Estimated by a model fitted to DFT

Interstitial Cr beside substitutional N on the Si sublattice in silicon was studied in ML-predicted HSE06, where its fixed-charge binding energy for N_Si(0) + Cr_i(+1) → N_Si–Cr_i(+1) equals 1.19 eV.

C substituting for Si adjacent to the K-on-C substitution in 4H-SiC was studied in ML-HSE06, where its binding energy for E_F pinned at the valence band's top equals 2.58 eV.

Within ML-estimated HSE06, Sn substituting for Al next to substitutional Sb on the Al site in sapphire (Al2O3) is found to have a fixed-charge binding energy for Sb_Al(0) + Sn_Al(+1) → Sb_Al–Sn_Al(+1) of 0.27 eV.

The B_Ge-Zn_Ge complex in rutile GeO2 was studied in estimated HSE06, where its stabilization energy of the pair in B_Ge(-1) + Zn_Ge(-1) → B_Ge–Zn_Ge(-2) equals 0.26 eV.

Within surrogate HSE06, substitutional Zr on the Ga sublattice next to a Li_i interstitial in β-Ga2O3 is found to have a binding energy (positive if they attract) (between neutral defects) of -0.39 eV.

Al on Ga's site next to Ti on In's site in CuAu-I ordered InGaAs2 [P-4m2] (an ordered alloy) was studied in ML-HSE06, where its binding energy with pair and constituents neutral equals -0.04 eV.

A Mn_i interstitial beside an Y_B substitution in cubic BN was studied in ML-HSE06, where its complex binding energy, Y_B(0) + Mn_i(0) → Y_B–Mn_i(0) equals 0.84 eV.

Within ML-predicted HSE06, the In_Ga substitutional defect next to N at a site normally held by P in zinc-blende GaP is found to have a binding energy (positive if they attract) (In_Ga(0) + N_P(0) → In_Ga–N_P(0)) of 0.25 eV.

Interstitial O paired with Ga occupying one Hf site at nearest-neighbour distance in HfZrO4 [Pc] (an ordered alloy) was studied in surrogate HSE06, where its reaction energy gain for Ga_Hf(-1) + O_i(0) → Ga_Hf–O_i(-1) equals 0.44 eV.

The F-on-O substitution with S occupying one O site as its nearest neighbour in monoclinic ZrO2 [P21/c] was studied in ML-predicted HSE06, where its pair binding energy at total charge -1 equals 0.37 eV.

Within surrogate HSE06, an In vacancy paired with a V_In vacancy in c-In2O3 is found to have a binding energy for E_F pinned at the conduction band's bottom of -0.53 eV.

The Fe_Hf-S_O pair in m-HfO2 was studied in ML-estimated HSE06, where its complex binding energy for total charge -2 equals 0.94 eV.

The Ge_Mg-Be_i complex in rock-salt MgO was studied in surrogate HSE06, where its complex binding energy for total charge 0 equals 1.93 eV.

Within surrogate HSE06, substitutional Sn on the Zn sublattice beside Li on the Zn site in zinc-blende ZnSe [F-43m] is found to have a stabilization energy of the pair in Li_Zn(-1) + Sn_Zn(+2) → Li_Zn–Sn_Zn(+1) of 0.8 eV.

A single H atom replacing C with one B atom in place of a host C atom as its nearest neighbour in C [Fd-3m] was studied in ML-predicted HSE06, where its binding energy (positive if they attract) (B_C(-1) + H_C(-1) → B_C–H_C(-2)) equals -0.31 eV.

The W_In substitutional defect next to the W-on-Zn substitution in InGaZnO4 [P2/m] (an ordered alloy) was studied in surrogate HSE06, where its binding energy for W_In(+1) + W_Zn(+2) → W_In–W_Zn(+3) equals -0.38 eV.

Sn on Ge's site next to interstitial N in SiGe, ordered as zinc blende (the real alloy is random) was studied in surrogate HSE06, where its energy lowering upon pairing, Sn_Ge(0) + N_i(0) → Sn_Ge–N_i(0) equals 0.17 eV.

Within ML-HSE06, the nearest-neighbour configuration of the Li_i defect and the Na-on-Al substitution in wurtzite AlN is found to have a binding energy of the -1 complex of 1.68 eV.

Y on Zn's site next to a vacancy of Zn in zinc-blende ZnS [F-43m] was studied in ML-predicted HSE06, where its complex binding energy for total charge +1 equals 0.57 eV.

The nearest-neighbour pair of the Al-on-W substitution and the Al_W substitutional defect in 2H-WS2 [P63/mmc] was studied in estimated HSE06, where its fixed-charge binding energy for Al_W(-1) + Al_W(-1) → Al_W–Al_W(-2) equals -0.31 eV.

Interstitial Ni adjacent to one B atom in place of a host Ga atom in wurtzite GaN was studied in surrogate HSE06, where its binding energy (positive if they attract) (B_Ga(0) + Ni_i(0) → B_Ga–Ni_i(0)) equals 0.75 eV.

Within estimated HSE06, a complex of Al at a Ga site and a Fe atom occupying a Ga site in zinc-blende GaAs is found to have a binding energy (positive if they attract) (Al_Ga(0) + Fe_Ga(-1) → Al_Ga–Fe_Ga(-1)) of 0.02 eV.

Sn on Si's site next to a vacancy of Si in beta-Si3N4 was studied in estimated HSE06, where its Fermi-level-dependent binding energy at mid-gap equals 0.75 eV.

Within surrogate HSE06, the Cl_O-Cl_i complex in rutile SnO2 is found to have a binding energy associated with Cl_O(+1) + Cl_i(+1) → Cl_O–Cl_i(+2) of -0.22 eV.